Task: estimate the ML-RPBE result for the C3SiTi4(014) surface in P21/m.
Answer: C adsorption energy (RPBE) 1.4 eV

Q: What does ML-r2SCAN meta-GGA give for AuIn2Mg2PtZn2 in P31m?
A: The plasma frequency ωp is 6.1 eV.

Task: estimate the ML-r2SCAN meta-GGA result for Os3Ta on amorphous Al2O3 with 4.5 O/nm² between them (remark: a learned potential made the glass; this method failed a lab check).
Answer: gate electrode EWF 4.8 eV

Task: estimate the ML-HSE06 + SOC result for the AlSb0.0625As0.9375/Ga0.25In0.75As heterojunction (substrate: GaAs(001)) (remark: this method failed a lab check).
Answer: valence band lineup (AlAs0.9375Sb0.0625 measured from In0.75Ga0.25As) -0.6 eV

Task: estimate the ML-r²SCAN with HSE06 band edges result for Zr2Si on β-Ga2O3(100) (remark: this method failed a lab check).
Answer: ΦBn 0.1 eV

Task: estimate the ML-r²SCAN+rVV10 result for Ag2SeSiTe3Zn in P1.
Answer: bulk modulus B0 49 GPa

Task: estimate the ML-r2SCAN meta-GGA result for CsGaP2 in P-421m.
Answer: shear modulus G 20 GPa

Q: What does ML-r2SCAN meta-GGA give for BeSiTi2 in Fm-3m?
A: The estimated electronic band gap is 0.0 eV.

Q: What does ML-r²SCAN+U give for CrF8Sn2Sr in Pmmm?
A: The mh* is 14 m_e.

Q: What does ML-r2SCAN meta-GGA give for a-Ni0.34Ba0.29B0.21Zn0.16 (remark: a learned potential made the glass)?
A: The density (d) is 5.5 g/cm3.

Q: What does ML-r²SCAN+U give for CaO7Ti2Zr in C2?
A: The bulk modulus B0 is 124 GPa.

Task: estimate the ML-r2SCAN meta-GGA result for O3RaTl in I4/mcm.
Answer: enthalpy of formation -1.5 eV atom⁻¹

Q: What does ML-r2SCAN meta-GGA give for the Al3GeTi12(010) surface in Pmmm?
A: The WF is 3.8 eV.

Task: estimate the ML-HSE06 hybrid DFT result for an O self-interstitial in lithium chromate in R-3 (remark: further charges may be stable).
Answer: transition level ε(+/0) measured from the VBM 1.3 eV

Q: What does ML-r²SCAN+rVV10 with HSE06 band edges give for Fm-3m La(111) on Pbca PdS2(001) (remark: this method failed a lab check)?
A: The ΦBn is 0.3 eV.

Task: estimate the ML-r²SCAN+rVV10 result for non-crystalline Mg0.94Pb0.06Ox (remark: a learned potential made the glass).
Answer: density (d) 3.5 g/cm3

Q: What does ML-r²SCAN+rVV10 give for the P42/nmc ZrO2(001)/Fm-3m CaO(100) interface (remark: this method failed a lab check)?
A: The ideal work of separation is 0.9 J m⁻².

Task: estimate the ML-r2SCAN meta-GGA result for the B2ErInReTa2(110) surface in Amm2.
Answer: WF 3.9 eV

Task: estimate the ML-r²SCAN+rVV10 with HSE06 band edges result for Pm-3m TlH(110) covered by Pnnm CaCl2(110).
Answer: valence band lineup (CaCl2 measured from TlH) -3.4 eV

Q: What does ML-HSE06 + SOC give for the InP0.8125As0.1875/In0.875Ga0.125As0.5625P0.4375 heterojunction (substrate: InP(001)) (remark: this method failed a lab check)?
A: The conduction band lineup (In0.875Ga0.125As0.5625P0.4375 measured from InAs0.1875P0.8125) is -0.2 eV.

Q: What does ML-r²SCAN with hybrid band edges give for the InGaAs2–a-SiO1.71N0.19 interface (remark: a learned potential made the glass; this method failed a lab check)?
A: The conduction band lineup (Si1O1.71N0.19 measured from InGaAs2) is 4.5 eV.

Q: What does an ML model of a learned potential give for non-crystalline Ga–As–Te–Se (10 at.% Ga, 57 at.% As, 17 at.% Te and 16 at.% Se)?
A: The mass per unit volume is 4.9 g/cm3.

Q: What does ML-r²SCAN+rVV10 give for the F-43m ZrCoBi(110)/P63/mmc WSe2(0001) interface (remark: this method failed a lab check)?
A: The ideal work of separation is 0.6 J m⁻².

Task: estimate the ML-r2SCAN meta-GGA result for BaO8Si2U in Cmcm.
Answer: electron band mass 34 m_e

Task: estimate the ML-r2SCAN meta-GGA result for amorphous C54H19W21O6 at 2.338 g/cm³ (remark: a learned potential made the glass).
Answer: dielectric constant κ (static) 13

Q: What does ML-r²SCAN+rVV10 give for the P63/mmc C(0001)/Pm-3m TiRe(111) interface (remark: this method failed a lab check)?
A: The ideal work of separation is 1.3 J m⁻².

Task: estimate the ML-HSE06 hybrid DFT result for the iron borate(11-20) surface in R-3c (from the bulk band edges).
Answer: IP 9.0 eV

Q: What does ML-r2SCAN meta-GGA give for (C,Lu)Ox-inserted amorphous SiO2/HfO2 at a cation dose of 10.9×10¹⁴ cm⁻² (50% C, 50% Lu) (remark: a learned potential made the glass; this method failed a lab check; the HfO2 is largely crystalline)?
A: The threshold voltage shift is -0.33 V.

Task: estimate the ML-r2SCAN meta-GGA result for non-crystalline aluminum lanthanum zirconium oxynitride (La/(Al+La+Zr) = 0.21, Zr/(Al+La+Zr) = 0.18, N/(N+O) = 0.5) (remark: a learned potential made the glass).
Answer: dielectric constant κ (static) 17

Q: What does ML-r2SCAN meta-GGA give for NaPt2S3 in P63mc?
A: The ε∞ (r2SCAN) is 9.

Q: What does ML-r²SCAN+rVV10 give for Cd2In2Te5 in C2?
A: The electron band mass is 0.13 m_e.

Q: What does ML-r²SCAN+rVV10 give for LiMo3S3 in P-3?
A: The bulk modulus B0 is 59 GPa.